{"formula": "β-AlIn0.25Ga0.75O3/β-Al0.25In0.25Ga1.5O3 on β-Al0.75Ga1.25O3(010)", "xc": "an ML model of a dielectric-dependent hybrid+SOC", "remark": "this method failed a lab check", "ΔEv (first layer relative to the second layer) [eV]": -0.1}
{"formula": "β-Al0.5Ga1.5O3/β-Al0.75In0.25GaO3 on β-In0.5Ga1.5O3(001)", "xc": "an ML model of a dielectric-dependent hybrid+SOC", "remark": "this method failed a lab check", "ΔEv (first layer relative to the second layer) [eV]": 0.1}
{"formula": "β-AlIn0.25Ga0.75O3/β-In0.25Ga1.75O3 on β-Al0.25In0.25Ga1.5O3(001)", "xc": "an ML model of a dielectric-dependent hybrid+SOC", "remark": "this method failed a lab check", "ΔEv (first layer relative to the second layer) [eV]": -0.1}
{"formula": "PbZr0.25Ti0.75O3/SrSn0.25Ti0.75O3 on LaBiO3(001)", "xc": "an ML model of a dielectric-dependent hybrid+SOC", "remark": "this method failed a lab check", "ΔEv (first layer relative to the second layer) [eV]": 0.8}